Machine-learning estimates, not calculations

At the ML-HSE06 level, Mo on Ga's site next to a vacancy of O in β-Ga2O3 [C2/m] (remark: shallow levels aren't counted) shows a transition level above valence band (+2/+1) of 2.34 eV.
According to surrogate HSE06, the (Si_As + Ni_i) complex in gallium(III) arsenide (remark: shallow levels aren't counted) has a transition level above valence band (+1/0) of 0.38 eV.
According to ML-HSE06, the (Ni_Hf + v_O) complex in monoclinic hafnia [P2_1/c, No. 14] has a binding energy (positive if they attract) (Ni_Hf(-3) + v_O(-1) → Ni_Hf–v_O(-4)) of 0.97 eV.
At the estimated HSE06 level, the (C_O + I_O) complex in anatase titania [I4_1/amd, No. 141] shows a binding energy (positive if they attract) (C_O(+4) + I_O(+1) → C_O–I_O(+5)) of -0.06 eV.
At the ML-estimated HSE06 level, the (Ga_Ce + Cl_i) complex in ceria (cerium dioxide) [Fm-3m, No. 225] shows a binding energy (positive if they attract) (Ga_Ce(-1) + Cl_i(0) → Ga_Ce–Cl_i(-1)) of 1.16 eV.
At the ML-predicted HSE06 level, the (N_O + Re_Zr) complex in monoclinic zirconium dioxide shows a binding energy (positive if they attract) (N_O(-1) + Re_Zr(+2) → N_O–Re_Zr(+1)) of 1.18 eV.
At the ML-estimated HSE06 level, the (v_N + Be_i) complex in β-silicon nitride [P6_3/m, No. 176] (remark: shallow levels aren't counted) shows a transition level below conduction band (+3/+1) of 5.06 eV.
According to ML-HSE06, the (Na_Ga + Ta_In) complex in CuAu-I ordered InGaAs2 (ordered alloy phase) has a binding energy (positive if they attract) (Na_Ga(-2) + Ta_In(+2) → Na_Ga–Ta_In(0)) of 1.11 eV.